Estimated by a model fitted to DFT

When the N–N complex (N_{i}–N_{i}) in baddeleyite-type HfO2 is calculated with surrogate DFT-HSE06 (remark: shallow levels aren't counted), the trap level Et − Ev (4+/2+) is 1.18 eV.